cubic LaSn3(110)/cubic RuSi(110) interface by ML-r2SCAN+rVV10 with HSE06 band edges (remark: this method failed a lab check) => Schottky barrier height for electrons 0.39 eV
CsNO3 in P3_1, (10-10) face by ML-r²SCAN => E_surf 0.16 J/m²
Cu2CS3 in Cmc21, (100) surface, from the bulk band edges by ML-r²SCAN => ionization potential 5.04 eV
cubic ZrMo2(100)/tetragonal ZnGeP2(100) interface by ML-r2SCAN+rVV10 (remark: this method failed a lab check) => work of interfacial separation 3.77 J/m²
Nd2Zn2CdTe2Se4 in Cmc21, (110) surface by ML-r2SCAN+rVV10 => E_surf 0.53 J/m²
GaPtFeSr in F-43m by ML-r²SCAN (remark: without LO-TO splitting) => highest phonon wavenumber at q = 0 (without LO–TO splitting) 225 cm^-1
Ge in Fd-3m, substitutional aluminum dopant (AlGe) by ML-HSE06 (remark: further charges may be stable) => (0/−1) CTL above the VBM 0.03 eV
SeSi2 in P6_422, silicon vacancy migration, path: the easiest by ML-r2SCAN on a learned potential's paths => migration energy barrier 0.53 eV
junction between β-(Al0.125Ga0.875)2O3 and β-Al0.5In0.5GaO3 (substrate: β-Al0.5Ga1.5O3(−201)) by an ML model of a dielectric-dependent hybrid with spin–orbit coupling (remark: this method failed a lab check) => conduction band offset ΔEc (positive if lower in the first layer) -0.14 eV
B3Cs4AlSe12S8 in P1 by ML-DD-RSH-CAM with spin-orbit coupling => predicted Eg 3.53 eV
orthorhombic Cr3C2(001)/orthorhombic SiS2(010) interface by ML-r2SCAN+rVV10 with HSE06 band edges (remark: this method failed a lab check) => Schottky barrier height for electrons 1.91 eV
VYO4 in I4_1/a, magnesium-for-yttrium substitution (Mg_Y), optimal growth conditions for forming the defect by ML-r2SCAN with HSE06 band edges (remark: further charges may be stable) => formation energy with the Fermi level at midgap 1.22 eV
junction between InGaSb (43.75% In) and In0.0625Al0.5Ga0.4375Sb (substrate: GaSb(110)) by ML-HSE06 with spin–orbit coupling (remark: this method failed a lab check) => valence band offset ΔEv (positive if lower in the second layer) 0.35 eV
CrB-type TiB, (100) face by an ML model of the study of adsorption in HSE06 (starting from r2SCAN's structures) => adsorption energy E_ads of H at the HSE06 level -1.25 eV
InAl3As2S9 in Pbam, oxygen-for-sulfur substitution (OS) by ML-r2SCAN with HSE06 band edges (remark: further charges may be stable) => (0/−1) CTL above the VBM 2.59 eV
Li7SbS2 in Imm2, N on S's site, in the growth that favours it most by ML-r2SCAN+rVV10 with HSE06 band edges (remark: further charges may be stable) => formation energy with the Fermi level at midgap 1.16 eV
a-(SiO2)0.894(Ta2O5)0.064(TiO2)0.043 by an ML model of a learned potential => mass density (ρ) 2.79 g/cc
InLiS2 in I-42d, magnesium-for-lithium substitution (MgLi) by ML-r2SCAN+rVV10 with HSE06 band edges (remark: further charges may be stable) => (0/−1) CTL above the VBM 3.08 eV
CdTbSbTe in R3m, As on Cd's site by an ML model of the study of a defect (r2SCAN+rVV10, against HSE06's band edges) (remark: further charges may be stable) => ΔHf of the defect at EF = E_VBM + Eg/2 in its most favorable growth limit 1.71 eV
NbInBiO6 in P4_2nm by ML-r²SCAN => heat of formation -1.95 eV per atom
Sn2InBa in P2_1/c by ML-r2SCAN+rVV10 => ωp 2.49 eV
CuAg2PTe4 in I-4, (211) face by ML-r2SCAN+rVV10 => E_surf 0.41 J/m²
junction between InGaAs (50% In) and In0.6875Al0.25Ga0.0625As (substrate: AlAs0.125P0.875(001)) by ML-HSE06 with spin–orbit coupling (remark: this method failed a lab check) => conduction band offset ΔEc (positive if lower in the first layer) -0.02 eV
Pd6MgBa2 in Fm-3m by ML-r²SCAN => ωp 2.50 eV